These calculated values have been blurred a little, so none is exact

Compound  Symmetry  System  Method  Remark  Result
α-Al2O3  -  N on O's site next to Zn on Al's site  approximate HSE06  N_O–Zn_Al(+4) may not be converged; the host may rearrange around N_O–Zn_Al(+3)  +4/+3 thermodynamic level below the CBM 8.01 eV
monoclinic HfO2  P21/c  In on Hf's site next to Sc on Hf's site  approximate HSE06  -  ε(-1/-2) measured down from the conduction band edge 5.11 eV